Formula	Symmetry	Functional	CBM effective mass [mₑ]
MnUF3	Ama2	ML-r²SCAN+U	0.7
orthorhombic InMnYSe₃	No. 63	ML-r²SCAN+rVV10	1.9
orthorhombic GePb₂F₁₂	No. 63	ML-r2SCAN	0.7
Ti5IrO12	F222	ML-r²SCAN+U	4